Estimated by a model fitted to DFT

| Formula | Symmetry | Case | Method | Result |
|---|---|---|---|---|
| zinc-blende CdTe | F-43m | Ti_Cd-C_i pair | estimated HSE06 | fixed-charge binding energy for Ti_Cd(+2) + C_i(0) → Ti_Cd–C_i(+2) 0.44 eV |
| wurtzite BeO | P63mc | C occupying one O site and the Ge_Be substitutional defect on neighbouring sites | ML-estimated HSE06 | binding energy (positive if they attract) (C_O(-1) + Ge_Be(+2) → C_O–Ge_Be(+1)) 3.72 eV |